Approximate values from a learned model:

formula & method & remark & work of adhesion (W_ad) [J m⁻²] \\
\hline
PdSeO3 homobilayer & ML-r2SCAN+rVV10 & this method failed a lab check & 0.408 \\
Hf5P2Se4 homobilayer & ML-r2SCAN+rVV10 & this method failed a lab check & 0.386 \\
AgC2NH2Br homobilayer & ML-r2SCAN+rVV10 & this method failed a lab check & 0.304 \\
bilayer MgGa2Se4 & ML-r2SCAN+rVV10 & this method failed a lab check & 0.246 \\